However they are worded, all statements below give machine-learned estimates of the named method's results, not calculations or measurements. Some random noise has been added.

In this work, the work of separation for Al(111) in contact with Nb-terminated NbB2(0001) (aluminium diboride type) across an interface containing a sheet density of 6.9e14 Mg atoms per cm² (remark: not checked against measurements) at the surrogate DFT (r2SCAN) level is 2.04 J m-2.
The relaxed separation work that surrogate DFT (r2SCAN) assigns to the In(101)/TaN(10-10) (tungsten carbide structure) interface with N at a dose of 6.5e14 cm^-2 (remark: not checked against measurements) is 0.78 J m-2.
Result for the NiAl(110)/Sc2O3(110) (bixbyite type) junction incorporating Mn at an areal density of 13.2 nm^-2 (remark: not checked against measurements), surrogate DFT (r2SCAN) level, work of adhesion (energy per area to part the interface into relaxed surfaces, leaving the impurity where the energy is lower): about 2.0 J m-2.
With the surrogate r2SCAN+rVV10 functional, the relaxed adhesion energy (work per area to split the interface, minimized over which surface keeps the impurity) for Ag(001) deposited over a sheet density of 3.3e14 S atoms per cm² on Al-terminated Ti2AlN(0001) (211 MAX type) (remark: this method has passed no lab check, and failed one on pairs that react) works out to 1.0 J m-2.
Q: What is the surrogate DFT (r2SCAN) work of separation (relaxed, with the impurity staying on whichever surface gives the lower energy) for RuAl(110) on YB2(10-11) (aluminium diboride type) with F impurities at 6.3e14 cm⁻² trapped beneath the film (remark: not checked against measurements)? A: 0.8 J m-2.
The predicted work of separation for the Ce(001)/Ta2C(01-12) (anti-CdI2 type) stack with Cl at a coverage of 0.20 ML between the layers (remark: not checked against measurements), using surrogate DFT (r2SCAN), is 2.8 J m-2.
Note on the interface between Sn(100) and YF3(001) (β-YF3 type) containing Al at an areal density of 11.5 nm^-2 (remark: this method failed a lab check: a work of adhesion's change between two substrates): work of adhesion (energy per area to part the interface into relaxed surfaces, leaving the impurity where the energy is lower) with surrogate r2SCAN+rVV10 is 1.0 J m-2.
For reference, the surrogate r2SCAN+rVV10 work of adhesion (energy per area to part the interface into relaxed surfaces, leaving the impurity where the energy is lower) for a layer of CuAu(101) on a substrate of Cu2O(111) (cuprite type) with F at 10.8 atoms per nm² sandwiched between them (remark: this method failed a lab check: a work of adhesion's change between two substrates) is 1.4 J m-2.
The value we adopt for the surrogate r2SCAN+rVV10 work of separation (relaxed separated slabs minus the joined interface, per unit area, with the impurity on its preferred side) of Ir(111) bonded to CaWO4(001) (scheelite type) with 0.69 ML of B in between (remark: this method failed a lab check: a work of adhesion's change between two substrates) is 1.29 J m-2.
According to surrogate r2SCAN+rVV10, the separation energy per unit area (after relaxation, impurity kept on the side that minimizes the energy) for Ru(0001)/BiOCl(001) (matlockite type) with 0.42 ML of Cr between film and substrate (remark: this method failed a lab check: a work of adhesion's change between two substrates) equals 1.27 J m-2.
With surrogate r2SCAN+rVV10, the relaxed film-substrate work of separation for Al(111) on HfC(110) (rock salt type) with O impurities at 9.3e14 cm⁻² between them (remark: this method has passed no lab check, and failed one on pairs that react) is 3.0 J m-2.
With the surrogate r2SCAN+rVV10 functional, the interfacial work of separation for Mg(0001) on TiB(210) (FeB type) with O at a coverage of 0.89 ML trapped beneath the film (remark: this method has passed no lab check, and failed one on pairs that react) works out to 1.2 J m-2.
Checked the surrogate r2SCAN+rVV10 relaxed adhesion energy (work per area to split the interface, minimized over which surface keeps the impurity) for Pt(111)/B-terminated TiB2(0001) (aluminium diboride type) with C at 9.0 atoms per nm² between film and substrate (remark: this method has passed no lab check, and failed one on pairs that react) and got 3.3 J m-2.
Entry for Pd(111) on BaO(001) (rock salt type) with N impurities at 7.5e14 cm⁻² between them (remark: this method failed a lab check: a work of adhesion's change between two substrates): surrogate r2SCAN+rVV10 work of separation (relaxed, with the impurity staying on whichever surface gives the lower energy) = 1.2 J m-2.
With the surrogate r2SCAN+rVV10 functional, the work of separation (relaxed, with the impurity staying on whichever surface gives the lower energy) for an interface holding 10.5 atoms/nm² of N between NiAl(110) and Ni2Si(210) (Co2Si type) (remark: this method has passed no lab check, and failed one on pairs that react) works out to 2.55 J m-2.
This section concerns the NiAl(110)-on-HfO2(111) (baddeleyite structure) interface carrying 1/3 ML of Mg (remark: this method failed a lab check: a work of adhesion's change between two substrates), whose work of adhesion (energy per area to part the interface into relaxed surfaces, leaving the impurity where the energy is lower) in surrogate r2SCAN+rVV10 is about 1.5 J m-2.
For Rh(111) deposited over B at an areal density of 7.3 nm^-2 on BeAl2O4(100) (olivine type) (remark: this method failed a lab check: a work of adhesion's change between two substrates), the relaxed separation energy per unit area at the surrogate r2SCAN+rVV10 level of theory is 2.7 J m-2.
